Machine-learned estimates follow: all values approximate what the named method would give, and none is a calculation or measurement. Some random noise has been added.

Density functional theory with surrogate HSE06 puts the pair stabilization energy (energy saved by combining two neutral defects into a neutral complex) for an interstitial Zn atom adjacent to an extra W atom between lattice sites in SnO (P4/nmm) at 0.7 eV.
Surrogate r2SCAN predicts the interfacial segregation energy for Mn at an interstitial site at the amorphous Hf2La2O7/Si(001) interface (remark: an idealized interface; a learned potential made the glass) to be -0.20 eV.
For substitutional Co on the Ge site immediately neighbouring Co at a site normally held by Ge in SiGe, ordered as zinc blende (the real alloy is random), the pair dissociation energy (energy needed to split the neutral pair into isolated neutral defects) expected from surrogate HSE06 is 0.1 eV.
The entry for a defect pair in MoS2 (P63/mmc) with a vacant Mo site next to Y substituting for Mo records the surrogate HSE06 pair stabilization energy (energy saved by combining two neutral defects into a neutral complex) as 0.9 eV.
Surrogate r2SCAN+rVV10 puts the relaxed separation work (lower of the values for leaving the impurity on the film or on the substrate) for the Tl(0001)/LiTaO3(10-10) (lithium niobate structure) boundary decorated with H at 12.8 atoms per nm² (remark: this method failed a lab check: a work of adhesion's change between two substrates) at about 0.3 J/m².
The surrogate HSE06 prediction for the defect-pair binding energy (all species neutral, positive for attraction) of SiGe containing a single Cr atom replacing Ge and one Y atom in place of a host Ge atom as nearest neighbours is 1.1 eV.
Estimated separation energy per unit area (after relaxation, impurity kept on the side that minimizes the energy) for Ni(001)/ZrO2(-111) (baddeleyite structure) with 6.8e14 Si atoms per square centimetre between film and substrate (remark: this method failed a lab check: a work of adhesion's change between two substrates) (surrogate r2SCAN+rVV10): about 1.4 J/m2.
Based on surrogate HSE06, the association energy (energy released on pairing, with all species neutral) for Ni on the Si sublattice directly beside an extra Zn atom between lattice sites in ZrSiO4 (I41/amd) is estimated at 5.98 eV.
The surrogate r2SCAN result for the dopant segregation energy of the V3Si (A15)/SiGe(110) heterointerface hosting the Fe_i defect (remark: an idealized interface) is about -3.0 eV.
Surrogate r2SCAN | a layer of Au(111) on a substrate of Co-ended FeSi-type CoSi(111) with Mn at 3/4 monolayer coverage sandwiched between them (remark: not checked against measurements) | work of separation | about 2.4 J/m2
In the surrogate HSE06 description of a vacancy left by a missing As atom paired with Y occupying one Ga site at nearest-neighbour distance in InGaAs2 (remark: all defects neutral), the defect-pair binding energy is 1.16 eV.
With the surrogate r2SCAN+rVV10 functional, the separation energy per unit area (after relaxation, impurity kept on the side that minimizes the energy) for rutile-type TiO2(101) coated with Pd(111), with O at 0.60 monolayer coverage at the boundary (remark: this method failed a lab check: a work of adhesion's change between two substrates) works out to 0.6 J/m².
With the surrogate HSE06 functional, the defect binding energy (pair and separate parts all uncharged, positive means bound) for Au substituting for Ge in the first coordination shell of the Nb_i defect in Ge works out to 2.08 eV.
